Machine-learning estimates, not calculations

wurtzite GaN (P63mc), In_Ga-Ti_Ga pair by surrogate HSE06 (remark: shallow levels aren't counted) → +1/0 charge-state transition energy above the VBM 2.88 eV
β-Si3N4, Ga_N substitutional defect paired with C occupying one N site at nearest-neighbour distance by ML-predicted HSE06 (remark: shallow levels aren't counted) → transition level below conduction band (-1/-2) 0.9 eV
bixbyite In2O3, Te occupying one O site with P occupying one O site as its nearest neighbour by estimated HSE06 → binding energy of the +1 complex 0.96 eV
4H-SiC, Cl_C-Fe_Si pair by estimated HSE06 → binding energy with pair and constituents neutral 3.8 eV
m-ZrO2, Mn replacing a Zr atom next to W on the Zr site by ML-HSE06 → binding energy at E_F = the conduction band's bottom -0.14 eV
wurtzite AlN (P63mc), Lu on Al's site next to Ta on Al's site by ML-HSE06 → binding energy (attraction positive) for Lu_Al(0) + Ta_Al(-1) → Lu_Al–Ta_Al(-1) 0.67 eV
fluorite CaF2, 1NN complex of Ga at a site normally held by Ca with substitutional N on the F site by ML-estimated HSE06 → defect-pair binding energy for Ga_Ca(+1) + N_F(-2) → Ga_Ca–N_F(-1) 2.91 eV
crystalline InGaZnO4, with Ga and Zn ordered in rows, As_O substitutional defect directly beside Ta on the Ga sublattice by ML-HSE06 → binding energy (positive if they attract) (As_O(+5) + Ta_Ga(+2) → As_O–Ta_Ga(+7)) -2.4 eV